Predictions of a model fitted to DFT for materials that may not exist (not first-principles results):

ML-r2SCAN with HSE06 band edges predicts that the 4H-SiC(0001)–Fe interface (remark: this method failed a lab check) has an n-SBH of 1.37 eV. ML-DFT (r2SCAN) gives Ge in Ni at 650 K a Gibbs free energy of grain boundary segregation of -0.37 eV. ML-DFT-PBEsol gives Zr₅Ti₄Ga₂IrRh₆ in No. 35 a shear elastic modulus of 63 GPa. ML-r2SCAN+rVV10 gives ZnF₆ in No. 2 a m_h of 4.7 m_e. ML-DFT (r2SCAN) predicts that the β-Ga₂O₃(001)–Sc₃RuC₄ interface has an interface energy per unit area of -2.63 J m-2. ML-r2SCAN+rVV10 with HSE06 band edges gives HfSiO₄(101) [I4₁/amd] deposited on MoTe₂(0001) [P6₃/mmc] a ΔE_v (film relative to the substrate) of -1.84 eV. ML-r2SCAN+rVV10 with HSE06 band edges gives MnTe(10-10) [P6₃/mmc] with a ZrB₂(10-11) [P6/mmm] overlayer, coincidence cell 3 (remark: this method failed a lab check) an n-SBH of 0.81 eV. ML-r2SCAN+U gives neutral V_O in NiHf(LuO₃)₂ in No. 148 (oxygen chemical potential at its upper limit) a defect formation energy of 6.48 eV. ML-G0W0 with spin-orbit coupling predicts that Ga₅P₃Se₃ in No. 25 has a predicted band-gap energy of 1.77 eV. ML-DFT (r2SCAN) gives Ni-Zn glass (22 at.% Zn, balance Ni) (remark: a learned potential made the glass) a density of 8.83 g/cm^3. ML-r2SCAN with HSE06 band edges gives Yb_Ge in BaGe₇N₁₀ in No. 7 (remark: further charges may be stable) a donor level (+/0) above E_v of 0.84 eV. ML-DFT (r2SCAN) gives the (11-2) surface of InMoO3 in Cm a work function Φ of 4.41 eV.